Surrogate-model predictions

estimated HSE06 predicts that a beryllium atom occupying a lanthanum lattice site paired with a silicon atom occupying a lanthanum lattice site in A-type La2O3 has a binding energy of the complex (positive = bound) for Be_{La}[−2] + Si_{La}[−1] ⇌ (Be_{La}–Si_{La})[−3] of 0.47 eV.
estimated HSE06 gives migration of the rhenium interstitial in Si in Fd-3m, #227 (diamond-cubic, q=+3) a migration barrier of 1.75 eV.
estimated HSE06 gives Ca on W's site next to Re on W's site in 2H-WS2 in P63/mmc a binding energy of the complex (positive = bound) for Ca_{W}[−1] + Re_{W}[+1] ⇌ (Ca_{W}–Re_{W})[0] of 0.8 eV.
surrogate HSE06 predicts that a sodium atom occupying a gallium lattice site paired with a zirconium atom occupying a gallium lattice site in hexagonal GaN has a binding energy of the complex (positive = bound) for neutral defects of 3.3 eV.
surrogate HSE06 predicts that a gallium antisite on the oxygen site paired with an indium atom occupying a gallium lattice site in monoclinic Ga2O3 has a binding energy of the complex (positive = bound) for Ga_{O}[+1] + In_{Ga}[0] ⇌ (Ga_{O}–In_{Ga})[+1] of 0.22 eV.
ML-estimated HSE06 gives a gallium atom occupying an yttrium lattice site paired with a vacancy on the oxygen sublattice in cubic Y2O3 in Ia-3, #206 a binding energy of the complex (positive = bound) for Ga_{Y}[0] + V_{O}[+1] ⇌ (Ga_{Y}–V_{O})[+1] of 0.73 eV.
estimated r2SCAN gives migration of the lanthanum interstitial in YF3 in Pnma, #62 (orthorhombic, q=+3) a migration barrier of 2.1 eV.
estimated HSE06 gives a beryllium atom occupying a silicon lattice site paired with the cobalt interstitial in 4H-SiC in P63mc, #186 (remark: shallow levels aren't counted) a (0/+1) defect level above the top of the valence band of 0.63 eV.